Estimated by a model fitted to DFT

Q: What does ML-estimated HSE06 give for Re on Ti's site next to Re on Ti's site in tetragonal SrTiO3 (space group I4/mcm)?
A: The E$_{b}$ for Re$_{Ti}^{-1}$ + Re$_{Ti}^{0}$ ⇌ (Re$_{Ti}$-Re$_{Ti}$)$^{-1}$ (positive = bound) is 0.28 eV.

Task: estimate the ML-HSE06 result for a nearest-neighbor Hf$_{In}$–V$_{In}$ pair in zinc-blende InP.
Answer: E$_{b}$ for neutral pair from neutral constituents (positive = bound) 1.24 eV

Task: estimate the estimated HSE06 result for a nearest-neighbor C$_{Al}$–C$_{Al}$ pair in wurtzite AlN.
Answer: E$_{b}$ for C$_{Al}^{+1}$ + C$_{Al}^{+2}$ ⇌ (C$_{Al}$-C$_{Al}$)$^{+3}$ (positive = bound) 0.61 eV

Q: What does ML-predicted HSE06 give for a nearest-neighbor V$_{As}$–Cu$_{i}$ pair in zinc-blende BAs?
A: The E$_{b}$ for V$_{As}^{-1}$ + Cu$_{i}^{+1}$ ⇌ (V$_{As}$-Cu$_{i}$)$^{0}$ (positive = bound) is 2.6 eV.

Task: estimate the ML-predicted HSE06 result for a nearest-neighbor Ca$_{Zn}$–Si$_{Se}$ pair in zinc-blende ZnSe.
Answer: E$_{b}$ for neutral pair from neutral constituents (positive = bound) 0.22 eV

Task: estimate the ML-predicted HSE06 result for a nearest-neighbor Sr$_{B}$–Cl$_{i}$ pair in hexagonal BN.
Answer: E$_{b}$ for Sr$_{B}^{-1}$ + Cl$_{i}^{-1}$ ⇌ (Sr$_{B}$-Cl$_{i}$)$^{-2}$ (positive = bound) 0.67 eV

Q: What does ML-estimated HSE06 give for a nearest-neighbor Te$_{C}$–F$_{i}$ pair in cubic diamond (C)?
A: The E$_{b}$ for Te$_{C}^{0}$ + F$_{i}^{-1}$ ⇌ (Te$_{C}$-F$_{i}$)$^{-1}$ (positive = bound) is 0.79 eV.

Q: What does ML-HSE06 give for In on Si's site next to interstitial Mn in diamond cubic Si (space group Fd-3m)?
A: The E$_{b}$ for E$_{F}$ = E$_{v}$ + E$_{g}$/2 (positive = bound) is 0.98 eV.

Task: estimate the ML-predicted HSE06 result for a nearest-neighbor I$_{O}$–C$_{i}$ pair in ferroelectric orthorhombic HfO$_{2}$.
Answer: E$_{b}$ for I$_{O}^{+3}$ + C$_{i}^{+4}$ ⇌ (I$_{O}$-C$_{i}$)$^{+7}$ (positive = bound) -1.82 eV

Q: What does ML-predicted HSE06 give for a nearest-neighbor Cl$_{O}$–K$_{i}$ pair in cubic Y$_{2}$O$_{3}$ (space group Ia-3)?
A: The E$_{b}$ for neutral pair from neutral constituents (positive = bound) is 0.7 eV.

Task: estimate the ML-HSE06 result for a nearest-neighbor B$_{Al}$–Ta$_{Al}$ pair in theta-Al$_{2}$O$_{3}$ (space group C2/m).
Answer: E$_{b}$ for B$_{Al}^{0}$ + Ta$_{Al}^{+1}$ ⇌ (B$_{Al}$-Ta$_{Al}$)$^{+1}$ (positive = bound) 0.35 eV

Task: estimate the ML-predicted HSE06 result for a nearest-neighbor Mo$_{Sn}$–N$_{O}$ pair in tetragonal SnO.
Answer: E$_{b}$ for Mo$_{Sn}^{+2}$ + N$_{O}^{-1}$ ⇌ (Mo$_{Sn}$-N$_{O}$)$^{+1}$ (positive = bound) 0.83 eV

Q: What does surrogate HSE06 give for Be on Ga's site next to interstitial Ni in zinc-blende GaAs (space group F-43m)?
A: The E$_{b}$ for Be$_{Ga}^{-1}$ + Ni$_{i}^{+1}$ ⇌ (Be$_{Ga}$-Ni$_{i}$)$^{0}$ (positive = bound) is 0.51 eV.

Task: estimate the ML-predicted HSE06 result for a complex of an As atom occupying a Si lattice site and interstitial vanadium in zinc-blende Si$_{0.5}$Ge$_{0.5}$ (ordered alloy phase).
Answer: E$_{b}$ for As$_{Si}^{+1}$ + vanadium$_{i}^{0}$ ⇌ (As$_{Si}$-vanadium$_{i}$)$^{+1}$ (positive = bound) 0.19 eV

Task: estimate the ML-HSE06 result for a nearest-neighbor Cl$_{C}$–Ti$_{Si}$ pair in 4H-SiC (space group P6$_{3}$mc).
Answer: E$_{b}$ for Cl$_{C}^{+3}$ + Ti$_{Si}^{0}$ ⇌ (Cl$_{C}$-Ti$_{Si}$)$^{+3}$ (positive = bound) 0.95 eV

Task: estimate the ML-HSE06 result for a nearest-neighbor Ga$_{Zn}$–Ni$_{Zn}$ pair in wurtzite ZnO (space group P6$_{3}$mc).
Answer: E$_{b}$ for Ga$_{Zn}^{+1}$ + Ni$_{Zn}^{0}$ ⇌ (Ga$_{Zn}$-Ni$_{Zn}$)$^{+1}$ (positive = bound) -0.06 eV

Task: estimate the ML-estimated HSE06 result for a nearest-neighbor C$_{N}$–Y$_{Ga}$ pair in wurtzite GaN.
Answer: E$_{b}$ for n-type limit, E$_{F}$ = E$_{c}$ (positive = bound) -0.43 eV

Q: What does ML-HSE06 give for a nearest-neighbor Ca$_{Ge}$–F$_{i}$ pair in α-Ge?
A: The E$_{b}$ for Ca$_{Ge}^{0}$ + F$_{i}^{-1}$ ⇌ (Ca$_{Ge}$-F$_{i}$)$^{-1}$ (positive = bound) is 1.17 eV.

Q: What does estimated HSE06 give for a nearest-neighbor Ge$_{Si}$–Zr$_{Si}$ pair in β-Si$_{3}$N$_{4}$?
A: The E$_{b}$ for neutral pair from neutral constituents (positive = bound) is -0.05 eV.

Task: estimate the surrogate HSE06 result for a nearest-neighbor Be$_{W}$–H$_{i}$ pair in 2H-WS$_{2}$.
Answer: E$_{b}$ for Be$_{W}^{-2}$ + H$_{i}^{0}$ ⇌ (Be$_{W}$-H$_{i}$)$^{-2}$ (positive = bound) 1.97 eV

Q: What does estimated HSE06 give for Cu on Si's site next to P on Si's site in alpha-quartz SiO2 (space group P3221)?
A: The E$_{b}$ for Cu$_{Si}^{-3}$ + P$_{Si}^{+1}$ ⇌ (Cu$_{Si}$-P$_{Si}$)$^{-2}$ (positive = bound) is 3.17 eV.

Q: What does ML-estimated HSE06 give for a nearest-neighbor Al$_{Zn}$–Fe$_{i}$ pair in ZnGaInO$_{4}$ (space group P2/m) (ordered alloy phase)?
A: The E$_{b}$ for neutral pair from neutral constituents (positive = bound) is 0.03 eV.

Task: estimate the surrogate HSE06 result for a nearest-neighbor Y$_{In}$–V$_{In}$ pair in c-In$_{2}$O$_{3}$.
Answer: E$_{b}$ for Y$_{In}^{0}$ + V$_{In}^{+2}$ ⇌ (Y$_{In}$-V$_{In}$)$^{+2}$ (positive = bound) 0.37 eV

Q: What does ML-HSE06 give for a nearest-neighbor I$_{P}$–Te$_{P}$ pair in cubic GaP?
A: The E$_{b}$ for neutral pair from neutral constituents (positive = bound) is -0.04 eV.